ML-r2SCAN meta-GGA predicts that the (001) surface of Ag7Cr8Hf8TeS32 (space group Fmm2) has a surface energy per unit area of 0.5 J m⁻².
ML-r2SCAN meta-GGA predicts that a (010) slab of Zr3Ag4Sn4 (space group #71) has a surface energy per unit area of 0.9 J m⁻².
ML-r2SCAN meta-GGA gives a (11-1) slab of Ni3Mo2O8 (space group #14) a surface energy per unit area of 0.7 J m⁻².
ML-r2SCAN meta-GGA gives a (010) slab of ZrZnCo (space group #74) a surface energy per unit area of 2.0 J m⁻².